Surrogate-model predictions

compound, method, remark, result
Zn (0001) bonded to α-cristobalite-structured SiO2 (001), ML-estimated r²SCAN+rVV10, this method failed a lab check: a work of adhesion's change between two substrates, interface separation energy 1.05 J/m2
Fm-3m LaSb (100)/Fd-3m YPt2 (111), ML-estimated r²SCAN+rVV10, -, work of separation per unit area 2.02 J/m2
P6/mmm Li3N (10-10)/Fm-3m LaN (100), ML-estimated r²SCAN+rVV10, -, work of separation per unit area 1.34 J/m2
Fm-3m HfN (100)/P21/c Co2Al9 (001), ML-estimated r²SCAN+rVV10, -, work of separation per unit area 2.68 J/m2